Estimated by a model fitted to DFT

According to surrogate HSE06, one Ag atom in place of a host Hf atom in the first coordination shell of Sr on the Hf sublattice in HfO2 [Pca21] has a binding energy (Fermi level at mid-gap) of -0.69 eV.
At the ML-HSE06 level, the first-neighbour pair formed by one As atom in place of a host Ca atom and Mn substituting for Ca in cubic CaF2 shows a binding energy (positive if they attract) (As_Ca(+3) + Mn_Ca(+2) → As_Ca–Mn_Ca(+5)) of -1.45 eV.
According to ML-HSE06, a Se atom occupying an As site paired with a N interstitial in zinc-blende GaAs has a neutral binding energy of 1.33 eV.
At the surrogate HSE06 level, Cd substituting for Al in the first coordination shell of one Li atom in an interstitial position in α-Al2O3 shows a reaction energy gain for Cd_Al(0) + Li_i(+1) → Cd_Al–Li_i(+1) of 0.26 eV.
At the surrogate HSE06 level, Ag on Cd's site next to interstitial Be in zinc-blende CdTe shows a binding energy (positive if they attract) (between neutral defects) of 2.19 eV.
According to estimated HSE06, interstitial Li beside a Co atom occupying a Si site in silicon has a complex binding energy for total charge +1 of 0.33 eV.
At the ML-estimated HSE06 level, a complex of Sn at a Si site and a K_i interstitial in α-quartz SiO2 shows a binding energy with pair and constituents neutral of 2.67 eV.
At the surrogate HSE06 level, As occupying one O site next to Ta at a site normally held by Hf in Hf0.5Zr0.5O2 in hafnia's polar orthorhombic form, with Hf and Zr in alternate (001) planes shows a binding energy (positive if they attract) (As_O(+5) + Ta_Hf(+1) → As_O–Ta_Hf(+6)) of -0.37 eV.
According to ML-predicted HSE06, a complex of substitutional Li on the W sublattice and substitutional Ni on the W sublattice in 2H-WSe2 [P63/mmc] has a Fermi-level-dependent binding energy at the conduction band's bottom of -0.86 eV.
According to ML-HSE06, substitutional B on the C site immediately neighbouring an extra N atom between lattice sites in zinc-blende SiC has a reaction energy gain for B_C(0) + N_i(+1) → B_C–N_i(+1) of 2.41 eV.
At the estimated HSE06 level, the Mo_Zr substitutional defect with substitutional I on the O site as its nearest neighbour in monoclinic ZrO2 shows a binding energy at E_F = the conduction band's bottom of 0.87 eV.
At the estimated HSE06 level, Sb on the Al site beside As substituting for N in 2H-AlN shows a binding energy of the complex formed via As_N(0) + Sb_Al(+2) → As_N–Sb_Al(+2) of 0.51 eV.
According to ML-estimated HSE06, a single Ga atom replacing C in the first coordination shell of one Be atom in place of a host C atom in C [Fd-3m] has a binding energy of the 0 complex of 4.57 eV.
At the estimated HSE06 level, the Pt_Ge-V_Ge complex in diamond-cubic Ge [Fd-3m] shows a stabilization energy of the pair in Pt_Ge(0) + v_Ge(-2) → Pt_Ge–v_Ge(-2) of 2.15 eV.
According to ML-HSE06, the H_i-Ni_i complex in hexagonal GeO2 has a binding energy for E_F pinned at the conduction band's bottom of 0.63 eV.
At the estimated HSE06 level, Sr on the Ga sublattice with a single Br atom replacing P as its nearest neighbour in zinc-blende GaP shows a binding energy (positive if they attract) (Br_P(0) + Sr_Ga(-1) → Br_P–Sr_Ga(-1)) of 0.55 eV.